Rough figures, taken from calculations and perturbed at random.

Note on Al in place of Ge or Si at the interface of Si0.5Ge0.5 on Ge(001) (1.55×10¹⁴ per cm²) (remark: the alloy is an ordered stand-in): segregation energy from bulk Si0.5Ge0.5 with approximate HSE is about -0.2 eV.
Next is interstitial F at the In0.25Ga0.75N/GaN(0001) interface (2.85×10¹⁴ per cm²), where approximate r²SCAN puts the segregation energy from bulk In0.25Ga0.75N at about 0.06 eV.
The segregation energy from bulk InP for Ga- or In-site Be at the In0.5Ga0.5As-on-InP(001) interface (0.72×10¹⁴ per cm²), according to approximate r²SCAN, is -0.18 eV.
In the approximate HSE description of B in place of Ga at the interface of InAs on GaSb(001) (1.33×10¹⁴ per cm²), the segregation energy from bulk GaSb is 0.00 eV.
Entry for the Bi-on-As substitutional defect at the interface of In0.25Ga0.75As on (001)-oriented GaAs (0.78×10¹⁴ per cm²): approximate r²SCAN segregation energy from bulk GaAs = -0.01 eV.
